Approximate values from a learned model for known or invented materials

At the ML-r2SCAN level, the (001) surface of NiCrH (P4/nmm) shows a surface energy γ of 1.70 J/m². At the ML-r2SCAN level, Ba3Ga4Al4 (Immm) shows a bulk modulus B0 of 45.7 GPa. According to ML-r2SCAN, the (51-1) surface of Na2CrTi2S6 (C2/m) has a surface energy γ of 0.41 J/m². According to ML-r²SCAN+rVV10, the Ga(010)–SrO-terminated SrTiO3(001) interface (remark: this method failed a lab check) has an ideal work of separation (W_sep) of 0.83 J/m². At the ML-r2SCAN level, a Ti3In2Pd2(111) slab (Cmmm) shows an electron work function of 4.13 eV. At the ML-r²SCAN+rVV10 level, a RaBON(10-11) slab (R-3c) shows a VBM depth below vacuum of 2.82 eV. At the ML-HSE06 level, a MgSrF4(001) slab (Pmm2) (from the bulk band edges) shows a VBM depth below vacuum of 9.84 eV. At the ML-r2SCAN level, Sc in Al at 500 K shows a segregation free energy at grain boundaries (ΔF_seg) of -0.38 eV. According to ML-r2SCAN, Cu4Ni (I4/m) has an E_f of 0.02 eV per atom. At the ML-r2SCAN level, MnScInS3 (Pnma) shows an E_f of -1.31 eV per atom. At the ML-r2SCAN level, Ta17Zn5 (P2/m) shows a rigidity modulus of 59 GPa. According to ML-r2SCAN, Na2(O2)Cl (C2/m) has a me* of 6.8 m₀. According to ML-r²SCAN+rVV10, TbAsS3 (P2_1/m) has an E_f of -1.26 eV per atom. According to ML-r²SCAN with HSE06 band edges, a ScH2/O-terminated diamond(111) Schottky junction (remark: this method failed a lab check) has a Schottky barrier Φn of 3.89 eV. According to ML-r2SCAN, an Y2Ni3Al(10-14) slab (P6_3/mmc) has an electron work function of 3.20 eV. At the ML-r2SCAN level, CaMgNb12GeB (R-3m) shows a bulk modulus B0 of 131 GPa.